Q: What does ML-HSE06 give for Re3TcGe7 (P-4c2)?
A: The ε_∞ is 21.6.

Task: estimate the ML-r²SCAN result for Pb3O4 (lead(II,IV) oxide) (Pbam).
Answer: E_form -1.12 eV atom⁻¹

Task: estimate the ML-r2SCAN+rVV10 result for niobium nitride (10-11) (P-6m2) grown on cobalt(0001) (P63/mmc) (remark: this method failed a lab check).
Answer: work of separation per unit area 4.08 J/m²

Task: estimate the ML-HSE06 result for PtZr5Mo12O48 (P-3).
Answer: estimated band gap 3.56 eV

Task: estimate the ML-r2SCAN+rVV10 with HSE06 band edges result for the point defect Ca_La in LaAgTe2 (P-421m) (remark: further charges may be stable).
Answer: (0/-) acceptor level above the valence band 0.01 eV

Q: What does ML-r²SCAN give for Sc2TaC2Br (P-6m2)?
A: The K_0 is 139 GPa.

Q: What does ML-r2SCAN+rVV10 give for TlIBrF (R3m)?
A: The E_form is -0.92 eV atom⁻¹.

Task: estimate the ML-HSE06 result for Al2TaO4N (Pnma).
Answer: E_form -2.66 eV atom⁻¹

Task: estimate the ML-r2SCAN with HSE06 band edges result for Hf2Cu on top of 6H-SiC(000-1) (remark: this method failed a lab check).
Answer: E_c − E_F at the interface 0.76 eV

Task: estimate the ML-r2SCAN with HSE06 band edges result for the point defect Pd_Mg in MgMoO4 (magnesium molybdate) (C2/m) (remark: further charges may be stable).
Answer: (0/-) acceptor level above the valence band 4.29 eV

Q: What does ML-r²SCAN give for MgWO4 (magnesium tungstate) (P-1)?
A: The K_0 is 70 GPa.

Task: estimate the ML-r²SCAN result for the point defect V_Pd^{0} in NbPd3 (Pm-3m) (at the Pd-rich extreme).
Answer: defect formation enthalpy ΔH_f 1.36 eV

Q: What does ML-r²SCAN give for a neutral La vacancy in La3RhC4 (Immm) (La-rich)?
A: The defect formation enthalpy ΔH_f is 3.07 eV.

Task: estimate the ML-HSE06 on a learned potential's paths result for diffusion of interstitial zinc in ZnS (zinc sulphide) (P-6m2) (ion charge: 2, path: the easiest).
Answer: barrier height for migration 0.59 eV

Q: What does ML-r²SCAN give for SmRu (Cmcm)?
A: The K_0 is 95 GPa.

Task: estimate the ML-r2SCAN+rVV10, quasi-harmonic to first order result for ScGaTe3 (R3m).
Answer: α_V/3 at 300 K (r2SCAN) 10.0 ppm/K

Task: estimate the ML-r²SCAN result for the (100) surface of Cs2K2B2O5 (C2/m).
Answer: surface energy γ 0.31 J/m²

Task: estimate the ML-r²SCAN result for the (032) surface plane of LiAlSi2As4 (Pc).
Answer: ionization potential (IP) 5.20 eV

Task: estimate the ML-r²SCAN result for Sc2InCu2 (P-3m1).
Answer: E_form -0.34 eV atom⁻¹

Q: What does ML-r2SCAN+rVV10 give for the rhenium(0001)/β-silicon nitride-structured silicon nitride (10−10) interface (remark: this method failed a lab check)?
A: The interface separation energy is 2.74 J/m².

Task: estimate the ML-HSE06+SOC result for an Al0.5Ga0.5As0.25Sb0.75/indium phosphide heterostructure, pseudomorphic on GaSb(110) (remark: this method failed a lab check).
Answer: VBM of Al0.5Ga0.5As0.25Sb0.75 relative to InP 0.60 eV

Task: estimate the ML-r2SCAN+rVV10 with HSE06 band edges result for the point defect N_S in Mg2Mn2S6 (R-3) (remark: further charges may be stable).
Answer: (0/-) acceptor level above the valence band 0.53 eV

Task: estimate the ML-r²SCAN result for LaCo4Ga (Cmmm).
Answer: K_0 116 GPa

Task: estimate the ML model of a dielectric-dependent hybrid+SOC result for a β-Al0.5Ga1.5O3/β-Al1.25In0.5Ga0.25O3 heterostructure, pseudomorphic on β-Al0.25In0.25Ga1.5O3(010) (remark: this method failed a lab check).
Answer: CBM of β-Al1.25In0.5Ga0.25O3 relative to β-Al0.5Ga1.5O3 -0.02 eV

Task: estimate the ML model of a learned potential result for non-crystalline As12Sb7B15Se66.
Answer: mass density (ρ) 4.13 g/cm3

Task: estimate the ML-HSE06+SOC result for an indium arsenide/Zn0.1875Cd0.3125Mg0.5Se heterostructure, pseudomorphic on InP(001) (remark: this method failed a lab check).
Answer: VBM of InAs relative to Zn0.1875Cd0.3125Mg0.5Se 1.39 eV

Q: What does ML-HSE06 give for Sr24HgRu7O48 (P-1)?
A: The E_form is -2.05 eV atom⁻¹.

Q: What does ML-r²SCAN give for amorphous Al62Mg28Si10 oxide (remark: a learned potential made the glass)?
A: The estimated bandgap with tail states is 3.95 eV.

Q: What does ML-r2SCAN+rVV10 give for the tin(100)–single-layer tin diselenide interface?
A: The unrelaxed separation energy per unit area is 0.70 J/m².

Task: estimate the ML-r2SCAN+rVV10 with HSE06 band edges result for the point defect Mg_Ga in CuGaTe2 (copper gallium telluride) (I-42d) (remark: further charges may be stable).
Answer: (0/-) acceptor level above the valence band 0.02 eV

Q: What does ML-r2SCAN+rVV10 with HSE06 band edges give for Ibam SiS2(010) on P63/mmc MoTe2(0001)?
A: The VBM of SiS2 relative to MoTe2 is -1.83 eV.

Task: estimate the ML model of a learned potential result for non-crystalline Al0.57Si0.43O1.52N0.13.
Answer: mass density (ρ) 2.65 g/cm3